Estimates, from a fitted model

Each compound, then its ML-estimated low-frequency dielectric constant
Ba6Nb2Co3NiO15 20.4
barium tin titanium oxide BaSn0.33Ti0.67O3 67
strontium iron chloride SrFeCl5 (P21/c, monoclinic) 7.5
Gd2HgS4 16.1
iridium cobalt nitride Ir0.63Co0.37N2 (P42/mnm, tetragonal) 16.3
barium manganese tungsten oxide BaMnWO6 16.4
NaCo2P3Se10 10.1
Ba2LaSbTe6 26.8
BSbF8 3.90
magnesium manganese indium oxide Mg2.74Mn0.26In2O6 10.8
YCd4Fe3O10 20.8
potassium rubidium magnesium oxide KRbMg2O3 9.5
NaGeBO4 6.3
Ba2PrTaO6 40.3
cadmium zinc sulfide Cd0.39Zn0.61S 8.6
rubidium calcium bromide Rb3CaBr5 5.6
W2Ca0.98Sr0.02CoO6 15.9
Ba1.2Sr0.8NdTaO6 (C2/m, monoclinic) 32.7
Te0.1S0.9 8.0
Sr2CrVO6 18.2
Tl0.02Cs0.98I 6.5
cerium cobalt oxide CeCoO3 22.4
Ge2Nd2O7 13.3
titanium europium niobium oxide TiEuNbO6 33.8
SrGeP2 16.4
bismuth yttrium vanadium oxide Bi0.04Y0.96VO4 11.2
lutetium copper fluoride Lu2Cu3F12 6.6
PrDyO3 23.8
Ar0.8Hg0.2 4.07
BeSiAs2 (I-42d, tetragonal) 10.6
NdTiSbO6 20.5
SmGeClO3 10.2